| Compound | Symmetry | Method | Result |
|---|---|---|---|
| SrLaSc4Al2Cu8 | R-3m | ML-r2SCAN meta-GGA | Debye temperature θ_D 311 K |
| orthorhombic K2LiSrBr5 | Cmc2_1 | ML-r2SCAN+rVV10 | c-axis hole effective mass 5.1 m₀ |